ML estimates for materials that may not exist (not calculations):

## Pmn21 TaIrTe4(001) on Cmce LaOS(201)
ML-r2SCAN+rVV10 results
remark: this method failed a lab check
work of separation (WoS): 0.41 J/m^2

## Ra(110) (Im-3m)/Ba<sub>2</sub>ZrO<sub>4</sub>(001) (I4/mmm)
ML-r2SCAN+rVV10 results
remark: this method failed a lab check
work of separation (WoS): 0.54 J/m^2

## SnO<sub>2</sub>(110) (P4<sub>2</sub>/mnm)/HfO<sub>2</sub>(10-1) (P2<sub>1</sub>/c)
ML-r2SCAN+rVV10 results
remark: this method failed a lab check
work of separation (WoS): 1.89 J/m^2

## CuS<sub>2</sub>(100) (Pa-3)/InPS<sub>4</sub>(100) (I-4)
ML-r2SCAN+rVV10 results
remark: this method failed a lab check
work of separation (WoS): 0.27 J/m^2

## P-3m1 SnS2(0001) on P-4m2 AlGaAs2(112) [zincblende (110)]
ML-r2SCAN+rVV10 results
remark: this method failed a lab check
work of separation (WoS): 0.24 J/m^2

## NdZn(110) (Pm-3m)/Si<sub>3</sub>Ge(110) (P-4m2) [diamond structure (100)]
ML-r2SCAN+rVV10 results
remark: this method failed a lab check
work of separation (WoS): 2.54 J/m^2

## CoS<sub>2</sub>(100) (Pa-3)/Bi<sub>2</sub>Te<sub>3</sub>(0001) (R-3m)
ML-r2SCAN+rVV10 results
remark: this method failed a lab check
work of separation (WoS): 0.36 J/m^2

## Cu<sub>2</sub>S(102) (P4<sub>3</sub>2<sub>1</sub>2)/CuInSe<sub>2</sub>(101) (I-42d)
ML-r2SCAN+rVV10 results
remark: this method failed a lab check
work of separation (WoS): 0.64 J/m^2